1. CrGaO2 (R-3m), Cr migration by the vacancy mechanism, charge: 1, path: the easiest: ML-HSE06 on a learned potential's paths migration barrier 2.3 eV